Values estimated by a neural network for real and hypothetical materials (not first-principles results).

We ran ML-r2SCAN+rVV10 with HSE06 band edges on a CsH (110) (Fm-3m)/BaSnO3 (100) (Pm-3m) stack and found that its valence band offset (CsH relative to BaSnO3) is 0.92 eV.

We ran ML-r2SCAN+rVV10 with HSE06 band edges on a BN (0001) (P63/mmc)/IrP3 (110) (Im-3) stack and found that its valence band offset (BN relative to IrP3) is -2.93 eV.

When an InI (001) (Cmcm)/MgMoO4 (110) (C2/m) stack is calculated with ML-r2SCAN+rVV10 with HSE06 band edges, the valence band offset (InI relative to MgMoO4) is 3.42 eV.

We ran ML-r2SCAN+rVV10 with HSE06 band edges on a KTbS2 (10-14) (R-3m)/PtS2 (0001) (P-3m1) stack (remark: 4f levels left out) and found that its valence band offset (KTbS2 relative to PtS2) is 0.19 eV.

We ran ML-r2SCAN+rVV10 with HSE06 band edges on a PtO2 (100) (Pnnm)/SiC2N4 (100) (Pn-3m) stack and found that its valence band offset (PtO2 relative to SiC2N4) is 0.13 eV.

When a RuAl2 (001) (Fddd)/Mg3Nb6O11 (10-10) (P-3m1) stack is calculated with ML-r2SCAN+rVV10 with HSE06 band edges, the valence band offset (RuAl2 relative to Mg3Nb6O11) is 0.91 eV.

When a Rb2P3 (111) (Fmmm)/Ca2PI (10-14) (R-3m) stack is calculated with ML-r2SCAN+rVV10 with HSE06 band edges, the valence band offset (Rb2P3 relative to Ca2PI) is 0.49 eV.

We ran ML-r2SCAN+rVV10 with HSE06 band edges on an InP (100) (F-43m)/BaCO3 (101) (Pnma) stack, coincidence cell 2 and found that its valence band offset (InP relative to BaCO3) is 2.85 eV.

We ran ML-r2SCAN+rVV10 with HSE06 band edges on a HfO2 (111) (Fm-3m)/CuInS2 (101) (I-42d) stack and found that its valence band offset (HfO2 relative to CuInS2) is -2.59 eV.

When a KAgO (101) (I4/mmm)/PbZrO3 (011) (Pbam) stack is calculated with ML-r2SCAN+rVV10 with HSE06 band edges, the valence band offset (KAgO relative to PbZrO3) is 0.35 eV.

When a RuTe2 (100) (Pa-3)/AgScO2 (01-12) (R-3m) stack, coincidence cell 2 is calculated with ML-r2SCAN+rVV10 with HSE06 band edges, the valence band offset (RuTe2 relative to AgScO2) is 0.70 eV.

When an AlInP2 (112) (P-4m2) [zincblende (110)]/PdSe (100) (P42/mbc) stack is calculated with ML-r2SCAN+rVV10 with HSE06 band edges, the valence band offset (AlInP2 relative to PdSe) is -0.08 eV.

When a MnTiO3 (01-12) (R-3)/Ba3MgNb2O9 (01-11) (P-3m1) stack is calculated with ML-r2SCAN+rVV10 with HSE06 band edges, the valence band offset (MnTiO3 relative to Ba3MgNb2O9) is 1.53 eV.

We ran ML-r2SCAN+rVV10 with HSE06 band edges on a GeO2 (10-11) (P3121)/CuInSe2 (101) (I-42d) stack and found that its valence band offset (GeO2 relative to CuInSe2) is -3.42 eV.

When Fm-3m LiCl(100) on Cmcm BaZnOS(010), fit 2 is calculated with ML-r2SCAN+rVV10 with HSE06 band edges, the valence band offset (LiCl relative to BaZnOS) is -1.95 eV.

We ran ML-r2SCAN+rVV10 with HSE06 band edges on an AgBr (100) (Fm-3m)/BaTiO3 (110) (P4mm) stack and found that its valence band offset (AgBr relative to BaTiO3) is 1.18 eV.